# Properties predicted by machine learning for possibly hypothetical materials (not calculations)

Ge5As6O25 (R3) | ML-DD-r2SCANH with spin-orbit coupling | predicted VBM–CBM gap 6.59 eV
Sn2GeF8(111) surface (C2/m), from the bulk band edges | ML-HSE | valence band maximum below the vacuum level 7.54 eV
CuAl3Si2Se2 (P-4m2) | ML-TASK | predicted VBM–CBM gap 1.36 eV
CaHfN2 (R-3m) | ML-r²SCAN | hole effective mass 0.52 m0
Dy2MgS4 (C2/m) | ML-r²SCAN | bulk elastic modulus 65 GPa
TiS2/ML ZrNCl junction | ML-r2SCAN+rVV10 with HSE06 band edges (remark: this method failed a lab check) | electron injection barrier 1.37 eV
Pt2Sn3–GaN(0001) interface | ML-r2SCAN with HSE06 band edges (remark: this method failed a lab check) | electron injection barrier 0.98 eV
ZrSi2–GaN(10-10) interface | ML-r2SCAN with HSE06 band edges (remark: this method failed a lab check) | electron injection barrier 0.74 eV